Formula & Space group & Functional & Effective mass (holes) [m_e] \\
\hline
CoYB5O10 & P2_1/c & ML-r2SCAN+U+rVV10 & 20.9 \\
AlLiSb4O8 & R-3m & ML-r2SCAN meta-GGA & 2.97 \\
TiAs12O20 & I23 & ML-r2SCAN meta-GGA & 2.14 \\
CaC8O4F4·4H2O & P2_1/m & ML-r2SCAN+rVV10 & 8.0 \\